At the ML-r2SCAN+rVV10 level, amorphous Al-Si-P-O (cation ratio Al:Si:P = 53:26:21) (remark: a learned potential made the glass) shows a ΔE_form of -2.94 eV/atom. At the ML-r2SCAN+rVV10 level, amorphous (Te0.39Ge0.32Ti0.29)O2 (remark: a learned potential made the glass) shows a ΔE_form of -1.91 eV/atom.